Estimated by a model fitted to DFT

| Crystal | Case | Theory | Remark | Location of ε(+1/0) above the valence band edge [eV] |
|---|---|---|---|---|
| baddeleyite-type HfO2 | nearest-neighbour configuration of one La atom in place of a host Hf atom and a single In atom replacing Hf | surrogate HSE06 | shallow levels aren't counted | 0.35 |